These calculated values have been blurred a little, so none is exact

crystal  space group  system  theory  remark  result
wurtzite gallium mononitride  -  complex of a native Ga interstitial and N-site C  approximate DFT-HSE06  -  binding energy (positive if they attract) (C_N(-1) + Ga_i(+1) → C_N–Ga_i(0)) 1.24 eV
HfZrO4  Pc  Al on Hf's site next to C on O's site, an ordered alloy  approximate DFT-HSE06  the host may rearrange around C_O(+4)  binding energy (positive if they attract) (Al_Hf(-1) + C_O(+4) → Al_Hf–C_O(+3)) 2.82 eV
bixbyite In2O3  Ia-3  Ga on In's site next to a vacancy of In  approximate DFT-HSE06  -  transition level below conduction band (-1/-3) -0.31 eV
cuprite (red copper oxide)  -  complex of an O monovacancy and Cu-site Zn  approximate DFT-HSE06  -  binding energy (positive if they attract) (between neutral defects) -0.09 eV
indium gallium zinc oxide  P2/m, #10  complex of H at an interstitial site and O-site F, an ordered alloy  approximate DFT-HSE06  -  binding energy (positive if they attract) (Fermi level at the conduction band's bottom) -0.43 eV
Si  Fd-3m  Zr migration by the interstitial mechanism, diamond-cubic, charge 0, unpaired electrons: 2  approximate DFT-r2SCAN  At the lowest form or the saddle a carrier is only weakly bound, and spreads over much of the supercell  migration barrier (in all three dimensions) 2.65 eV
zinc-blende indium monophosphide  -  Ge diffusing interstitially, q = +2  approximate DFT-r2SCAN  -  migration barrier (in all three dimensions) 1.23 eV
hexagonal lanthanum sesquioxide  -  diffusion of the In_La-V_La complex, q = -3  approximate DFT-r2SCAN  -  migration barrier (within the (0 0 1) plane) 2.01 eV
SiC  F-43m  Ca migration by the interstitial mechanism, 3C, charge +2  approximate DFT-HSE06  -  migration barrier (in all three dimensions) 1.28 eV
BAs  F-43m  Mn migration by the interstitial mechanism, zinc-blende, charge +1, unpaired electrons: 4  approximate DFT-HSE06  -  migration barrier (in all three dimensions) 1.32 eV
rhombohedral lanthanum aluminium oxide  R-3c, #167  complex of an Al monovacancy and O-site N  approximate DFT-HSE06  the host may rearrange around v_Al(-1)  binding energy (positive if they attract) (N_O(+3) + v_Al(-1) → N_O–v_Al(+2)) 5.79 eV
diamond-cubic Ge  Fd-3m  S on Ge's site next to a vacancy of Ge  approximate DFT-HSE06  -  binding energy (positive if they attract) (S_Ge(+2) + v_Ge(-1) → S_Ge–v_Ge(+1)) 1.83 eV
α-quartz silicon(IV) oxide  P3_221, #154  complex of Si-site Hf and Si-site As  approximate DFT-HSE06  -  binding energy (positive if they attract) (Fermi level at the valence band's top) 0.32 eV
CuAu-I ordered InGaAs2  -  complex of a Ga monovacancy and As-site Te, an ordered alloy  approximate DFT-HSE06  -  transition level above valence band (-1/-2) -0.11 eV
h-BN  P63/mmc  N on B's site next to interstitial H  approximate DFT-HSE06  some electrons of N_B–H_i(-3) may be the host's own; N_B–H_i(-3) may not be converged; the host may rearrange around N_B(-1)  binding energy (positive if they attract) (N_B(-1) + H_i(-1) + e⁻ → N_B–H_i(-3)) 2.7 eV
polar orthorhombic hafnium(IV) oxide  Pca2_1, #29  complex of Hf-site Mg and O-site C  approximate DFT-HSE06  C_O–Mg_Hf(-2) has rearranged away from the named sites; the host may rearrange around C_O–Mg_Hf(-2)  transition level above valence band (-1/-2) 2.89 eV
beta-trisilicon tetranitride  P6_3/m, #176  complex of Si-site Hf and Si-site C  approximate DFT-HSE06  -  binding energy (positive if they attract) (C_Si(-2) + Hf_Si(0) → C_Si–Hf_Si(-2)) 2.15 eV
Si2N2O  Cmc21  B on Si's site next to C on N's site  approximate DFT-HSE06  B_Si–C_N can rearrange into a lower defect  binding energy (positive if they attract) (Fermi level at mid-gap) -0.22 eV
zinc-blende GaAs  F-43m  Si on As's site next to a vacancy of As  approximate DFT-HSE06  v_As can rearrange into a lower defect  binding energy (positive if they attract) (between neutral defects) 1.73 eV
2H-MoS2  P63/mmc  F on S's site next to N on S's site  approximate DFT-HSE06  -  binding energy (positive if they attract) (between neutral defects) 1.33 eV
Rh  Fm-3m  Zr migration by the vacancy mechanism, fcc, on Rh's site, paired with a vacancy of Rh  approximate DFT-r2SCAN  -  migration barrier (in all three dimensions) 2.45 eV
corundum (aluminum(III) oxide)  -  complex of H at an interstitial site and an Al monovacancy  approximate DFT-HSE06  -  transition level above valence band (0/-1) 1.2 eV
monoclinic zirconium(IV) oxide  P2_1/c, #14  complex of H at an interstitial site and Zr-site La  approximate DFT-HSE06  -  transition level above valence band (0/-2) 3.84 eV
rutile GeO2  P42/mnm  Ga on Ge's site next to interstitial H  approximate DFT-HSE06  -  binding energy (positive if they attract) (Ga_Ge(-1) + H_i(+1) → Ga_Ge–H_i(0)) 0.29 eV